Machine-learning estimates, not calculations

compound & functional & remark & result \\
\hline
Pm-3m NiAl(110) on Fdd2 Au2O3(110) & estimated r2SCAN+rVV10 & this method failed a lab check: work of separation & work of separation (WoS) 5.23 J m⁻² \\
P4/mcc TaTe4(100) on Pnnm CaBr2(010) & estimated r2SCAN+rVV10 & this method failed a lab check: work of separation & work of separation (WoS) 0.18 J m⁻² \\
cubic Mg₃NF₃(100)/zinc-blende BeTe(100) junction & estimated r2SCAN+rVV10 & - & work of separation (WoS) 1.51 J m⁻² \\
bcc K(100)/β-Mo₂N(001) junction & estimated r2SCAN+rVV10 & - & work of separation (WoS) 0.79 J m⁻² \\
body-centered tetragonal In(110)/hexagonal GaN(0001)B junction & estimated r2SCAN+rVV10 & this method failed a lab check: work of separation & work of separation (WoS) 2.2 J m⁻² \\
Fm-3m CsH(100) on P63/mmc MoS2(0001) & estimated r2SCAN+rVV10 & - & work of separation (WoS) 0.28 J m⁻² \\
Sr(001) in contact with rutile-structured GeO₂(101) & estimated r2SCAN+rVV10 & this method failed a lab check: a work of adhesion's change between two substrates & interfacial cleavage energy 3.25 J m⁻² \\
Fd-3m Ge(100) on F-43m YNiBi(100) & estimated r2SCAN+rVV10 & - & work of separation (WoS) 1.77 J m⁻² \\
tetragonal Zr₂Si(001)/C15 YPt₂(111) junction & estimated r2SCAN+rVV10 & - & work of separation (WoS) 4.1 J m⁻² \\
AlB2-type YSi₂(112̄0)/orthorhombic Ca₂Sn(100) junction & estimated r2SCAN+rVV10 & this method failed a lab check: work of separation & work of separation (WoS) 1.03 J m⁻² \\
hexagonal VP(101̄0)/orthorhombic Mo₂C(010) junction & estimated r2SCAN+rVV10 & - & work of separation (WoS) 3.6 J m⁻² \\
cubic ZrIr₃(111)/cubic RuAl(111) junction & estimated r2SCAN+rVV10 & - & work of separation (WoS) 4.55 J m⁻² \\